LuHfF7 in P21/c by ML-HSE06 => predicted band gap 9.35 eV
Sr6ZnBi2 in P-62m by ML-HSE06 => predicted band gap 0.00 eV
Bi2Ag6Na2KAsO12 in Pmm2, orthorhombic by ML-HSE06 => predicted band gap 1.13 eV
K8ZnCdGa2Bi2 in P-1 by ML-HSE06 => predicted band gap 0.60 eV
BiAgY4S8 in Pnnm, orthorhombic by ML-HSE06+D3 => predicted band gap 2.31 eV
Ca4P2Te in I-42d, tetragonal by ML-HSE06 => predicted band gap 2.35 eV
ordered CsCd2I2.5Br0.5Cl2 in Pmc2_1, orthorhombic by ML-HSE06 => predicted band gap 2.92 eV
Sr4NiSe3 in Pm-3m by ML-G0W0 with spin-orbit coupling => predicted band gap 1.74 eV